Predictions of a model fitted to DFT for materials that may not exist (not simulated directly):

[ML-r2SCAN] GeRhGa (P4/nmm): ρ_0λ product = 12.4 ×10⁻¹⁶ Ω m²
[ML-r2SCAN] Ca3TaO6 (P21/c): elastic stiffness C13 = 80 GPa